Rough figures, taken from calculations and perturbed at random

Formula, Symmetry, System, Functional, Remark, Result
monoclinic HfO2, -, "extra, interstitial F atom beside La in place of one Hf atom", approximate HSE06, F_i can rearrange into a lower defect, binding energy when E_F lies at the conduction band's bottom 0.55 eV
α-Al2O3, -, 1NN complex of Mg on the Al sublattice with a vacant O site, approximate HSE06, -, charge transition level (+1/0) below the conduction band minimum 4.1 eV
β-Si3N4, -, C at a N site paired with substitutional Mg on the Si sublattice, approximate HSE06, C_N–Mg_Si can rearrange into a lower defect, (+1/0) level measured from the valence band maximum 0.4 eV
monoclinic ZrO2, P21/c, N replacing an O atom next to interstitial F, approximate HSE06, N_O–F_i(+6) can rearrange into a lower defect; the host may rearrange around N_O–F_i(+6); N_O–F_i(+6) may not be converged; N_O–F_i can rearrange into a lower defect; F_i(+1) can rearrange into a lower defect; F_i can rearrange into a lower defect, fixed-charge binding energy for N_O(+5) + F_i(+1) → N_O–F_i(+6) 1.62 eV
4H-SiC, -, Mg on Si's site next to a vacancy of Si, approximate HSE06, Mg_Si–v_Si(-4) may not be converged; Mg_Si–v_Si can rearrange into a lower defect; v_Si can rearrange into a lower defect, pair binding energy (Mg_Si(-2) + v_Si(-2) → Mg_Si–v_Si(-4)) -1.32 eV
"Hf0.5Zr0.5O2 in hafnia's polar orthorhombic form, with Hf and Zr in alternate (001) planes", -, one Ti atom in place of a host Hf atom directly beside Y at a site normally held by Hf, approximate HSE06, -, 0/-1 thermodynamic level (from VBM) 0.34 eV
bulk hexagonal BN, -, vacancy left by a missing B atom as a nearest neighbour of N on the B sublattice, approximate HSE06, the host may rearrange around N_B–v_B(-3); N_B–v_B(-3) may not be converged; v_B(-3) may not be converged; v_B can rearrange into a lower defect, binding energy of the -3 complex 0.63 eV
GeO2, P42/mnm, "vacancy-assisted Ga on Ge sites (with V_Ge) [-5], rutile", approximate r2SCAN, "The guest and the vacancy have formal charges of one sign, so they may repel, and be kept together only by the definition", hopping barrier for long-range diffusion (along [1 -1 0]) 2.11 eV
α-quartz SiO2, -, F_O-Sn_Si complex, approximate HSE06, the host may rearrange around F_O(0), binding energy for F_O(0) + Sn_Si(0) → F_O–Sn_Si(0) 2.58 eV
GaN, -, "interstitial Ru atom with charge +2, wurtzite", approximate r2SCAN, "At the highest saddle the closed shell isn't the lowest electronic state; If the spin changes on the way, to 2 unpaired electrons, the barrier in r2SCAN could be as low as 2.25 eV; If the spin changes on the way, to 2 unpaired electrons, the barrier in HSE06 could be as low as 2.46 eV", migration barrier (within the (0 0 1) plane) 2.79 eV
InGaZnO4, P2/m, "Hf on In's site next to Li on Zn's site, an ordered alloy", approximate HSE06, -, binding energy for Hf_In(+1) + Li_Zn(0) → Hf_In–Li_Zn(+1) 0.09 eV
Si2N2O, Cmc21, N atom occupying an O site, approximate HSE06, -, energy of the 0/-1 transition below the conduction band bottom 4.5 eV
zinc-blende GaAs, F-43m, N replacing an As atom beside substitutional Cu on the Ga sublattice, approximate HSE06, -, transition level above valence band (-1/-2) 0.48 eV
β-Ga2O3, -, Si on the Ga sublattice and Ge occupying one Ga site on neighbouring sites, approximate HSE06, -, binding energy (Fermi level at mid-gap) -0.49 eV
wurtzite AlN, -, one Ca atom in place of a host Al atom in the first coordination shell of S occupying one N site, approximate HSE06, at or just beyond a band edge in HSE06, E(0/-1) − E_VBM 5.49 eV
bulk 2H-MoS2, -, interstitially diffusing Zn in the 0 charge state, approximate HSE06, -, kinetic barrier to long-range diffusion (within the (0 0 1) plane) 1.12 eV